Rough figures, taken from calculations and perturbed at random

According to approximate HSE06, a defect pair of an In vacancy and a P vacancy in ZB indium(III) phosphide (remark: v_In can rearrange into a lower defect) has a binding energy Eb for V_In⁻³ + V_P⁺¹ → (V_In–V_P)⁻² (energy cost of separating the pair) of 2.23 eV.
At the approximate HSE06 level, B on Ge's site next to Sb on Si's site in zinc-blende SiGe (space group F-43m) (an ordered alloy) shows a binding energy Eb for neutral defects (energy cost of separating the pair) of 1.26 eV.
According to approximate HSE06, a defect pair of P incorporated on the Ge sublattice and a H interstitial in α-quartz germanium oxide (space group P3₁21) (remark: the host may rearrange around P_Ge–H_i(0); the host may rearrange around H_i(-1)) has a binding energy Eb for P_Ge⁺¹ + Hᵢ⁻¹ → (P_Ge–Hᵢ)⁰ (energy cost of separating the pair) of 1 eV.
According to approximate HSE06, a defect pair of Be incorporated on the Ga sublattice and a Ga vacancy in zinc-blende gallium(III) arsenide (remark: Be_Ga–v_Ga(0) can rearrange into a lower defect; the host may rearrange around Be_Ga–v_Ga(0); Be_Ga–v_Ga can rearrange into a lower defect; v_Ga can rearrange into a lower defect) has a binding energy Eb for p-type limit, EF = Ev (energy cost of separating the pair) of 0.26 eV.